Estimated by a model fitted to DFT

1. Pd(001) deposited on orthorhombic perovskite-type SrHfO3(001): surrogate r2SCAN+rVV10 (remark: this method failed a lab check: a work of adhesion's change between two substrates) reversible work per unit area to separate the interface into two free surfaces 1.5 J m-2
2. TlBiTe2(01-12) (R-3m)/BeF2(10-11) (P3121) interface: surrogate r2SCAN+rVV10 work per unit area to separate the interface into two free surfaces 0.4 J m-2
3. YRh2(110) (Fd-3m)/YNiSb(110) (F-43m) interface: surrogate r2SCAN+rVV10 (remark: this method failed a lab check: work of separation) work per unit area to separate the interface into two free surfaces 2.8 J m-2
4. F-43m TiCoSb(110) on R-3 BaSnF6(01-12): surrogate r2SCAN+rVV10 work per unit area to separate the interface into two free surfaces 0.7 J m-2